Properties predicted by machine learning for possibly hypothetical materials (not calculations).

Calculations on amorphous Ge28As25Se47 with ML-r2SCAN+rVV10 (remark: a learned potential made the glass) yield a Young's modulus of 22 GPa.